# ML estimates

- PdMn2O2(PO4) (Pnma), at 300 K: ML-r2SCAN+U % of heat-carrying phonon scattering from 4ph processes 12.3
- MgNb2S6 (C2/m, No. 12), at a temperature of 300 K: ML-r2SCAN+rVV10 % of heat-carrying phonon scattering from 4ph processes 6.5